Properties predicted by machine learning for real and hypothetical materials (not first-principles results):

W5B in Pmmm, orthorhombic | ML-r2SCAN meta-GGA | formation energy per atom 0.00 eV/atom
CuZn(110) in contact with SrF2(110) (fluorite structure) | ML-r2SCAN+rVV10 with HSE06 band edges | ΦBn 3.88 eV
Fe15ScO24 in R-3, rhombohedral | ML-r2SCAN+U (remark: without LO-TO splitting) | highest-frequency Γ mode without LO–TO splitting 697 cm^-1
F-43m CdSe(110) on P63mc AlN(11-20) | ML-r2SCAN+rVV10 with HSE06 band edges | valence band discontinuity ΔEv (positive if higher in CdSe) 1.15 eV
β-(InxGa1−x)2O3 (x = 0.125)/β-Al0.75In0.5Ga0.75O3 heterojunction, pseudomorphic on β-Al0.5Ga1.5O3(001) | an ML model of a dielectric-dependent hybrid + SOC (remark: this method failed a lab check) | conduction band discontinuity ΔEc (positive if higher in β-Al0.75In0.5Ga0.75O3) 0.19 eV
SmY3Ni2Ir2O12 in P-1 | ML-r2SCAN meta-GGA | shear modulus 67 GPa
CeZr7O16 in P-1, triclinic | ML-HSE06 hybrid DFT | electronic part of the relative permittivity (εel) 4.61
Zn3(VO4)2 in C2/c, monoclinic | ML-r2SCAN meta-GGA | static εr 10.6
AgMg2InSe4 in Cm, monoclinic, bromine incorporated on the selenium sublattice | an ML model of the study of a defect (r2SCAN+rVV10, against HSE06's band edges) (remark: further charges may be stable) | mid-gap defect formation energy in the most favourable chemical-potential limit 0.52 eV
K6Ca3Ce3Sn2Se26 in P1, triclinic | ML-r2SCAN, over all directions | me* 35 m_0
GaHfS in P4/nmm, tetragonal | ML-r2SCAN meta-GGA | plasma frequency ωp 5.06 eV
Mg8OsAu8Ga10 in I-4m2, tetragonal, (100) surface plane | ML-RPBE | RPBE adsorption energy of H -0.14 eV
Cs2AgYF6 in Fm-3m, cubic | ML-r2SCAN+rVV10 | me* 0.53 m_0
a-La2O3-Ta2O5-SiO2 (33.1 mol% La2O3 and 28.2 mol% Ta2O5, balance SiO2) | ML-HSE06 hybrid DFT (remark: a learned potential made the glass) | estimated electronic band gap taking tail states into account 5.21 eV
ZnCd2O2Cl2 in C2/m, monoclinic | ML-r2SCAN meta-GGA | me* 0.30 m_0
tetragonal Ba2SnO4(001)/tetragonal BaSe3(100) | ML-r2SCAN+rVV10 (remark: this method failed a lab check) | work of separation 0.29 J/m²
Ta2Mg3Se8 in Pbam | ML-r2SCAN meta-GGA | directionally averaged lattice thermal conductivity κl at room temperature for a monoisotopic composition (Peierls–Boltzmann equation, r2SCAN) 3.21 W m⁻¹ K⁻¹
K4BrCl3 in I4cm, tetragonal | ML-r2SCAN+rVV10 | shear modulus 9.9 GPa
Ca3HfP2Se2 in R-3m | ML-HSE06 hybrid DFT | estimated VBM–CBM gap 0.41 eV
cubic ZnAl2O4(110) on top of monoclinic TiS3(10-1), lattice match 2 | ML-r2SCAN+rVV10 with HSE06 band edges | valence band discontinuity ΔEv (positive if higher in ZnAl2O4) -2.57 eV
NaTaxSb1−xO3 (x = 0.25)/SrTiO3 heterojunction, pseudomorphic on BiScO3(001) | an ML model of a dielectric-dependent hybrid + SOC (remark: this method failed a lab check) | conduction band discontinuity ΔEc (positive if higher in SrTiO3) 0.50 eV
PbNp2Se5 in P2_1/c, monoclinic | ML-r2SCAN+rVV10 | me* 10.9 m_0
Pt(001) on BaO(110) (rock salt structure) | ML-r2SCAN+rVV10 with HSE06 band edges | ΦBn 1.31 eV
cubic RbF(100) on top of cubic MgAl2O4(100) | ML-r2SCAN+rVV10 with HSE06 band edges | valence band discontinuity ΔEv (positive if higher in RbF) -1.39 eV
AlPa2S6 in P-3, trigonal, (21-30) surface plane | ML-r2SCAN+rVV10 | work function Φ 5.01 eV
Ca2GeO4 in Pnma, interstitial O | ML-r2SCAN with HSE06 band edges (remark: further charges may be stable) | (0/+) thermodynamic transition level above the valence band edge 1.20 eV
TiZnSi in P4/nmm, tetragonal | ML-r2SCAN meta-GGA | bulk modulus 126 GPa
a-ZnO-Ta2O5-WO3 (25 mol% Ta2O5 and 16.2 mol% WO3, balance ZnO) | ML-r2SCAN with HSE06's shift (remark: a learned potential made the glass; this method failed a lab check) | estimated Tauc optical gap 4.33 eV
PdZn/3C-SiC(100) metal-semiconductor junction | ML-r2SCAN meta-GGA | interface energy 1.44 J/m²
ZnIn2O4 in Fd-3m, cubic, zinc interstitial | ML-HSE06 hybrid DFT (remark: further charges may be stable) | (0/+) thermodynamic transition level above the valence band edge 2.94 eV
a-Hf0.84La0.16O1.06N0.57 | ML-r2SCAN meta-GGA (remark: a learned potential made the glass) | static k value 23.7
Sr solute in hcp Co at 700 K | ML-r2SCAN meta-GGA | segregation free energy at grain boundaries (ΔF_seg) -1.85 eV